Output of a DFT surrogate for real and hypothetical materials:

We ran ML-DFT (r2SCAN) on ZnGa2GeN4 [I-4] and found that its compression modulus is 194 GPa.
We ran ML-DFT (r2SCAN) on CaPbZn₂F₈ [I-4] and found that its compression modulus is 78 GPa.
We ran ML-DFT (r2SCAN) on CdGaBiSe [R-3m] and found that its compression modulus is 42.3 GPa.
We ran ML-DFT (r2SCAN) on La₂Y₂PdPtAu₂ [Amm2] and found that its compression modulus is 83 GPa.
When Ba6YHf2Ta8AsO34 [P2/c] is calculated with ML-r²SCAN+rVV10, the compression modulus is 132 GPa.
We ran ML-DFT (r2SCAN) on Sc6PdBi2 [P-62m] and found that its compression modulus is 73 GPa.
We ran ML-DFT (r2SCAN) on YIn₄P₄Rh [C2/m] and found that its compression modulus is 76 GPa.
We ran ML-DFT (r2SCAN) on FeNi₃Pd₂ [C2/m] and found that its compression modulus is 192 GPa.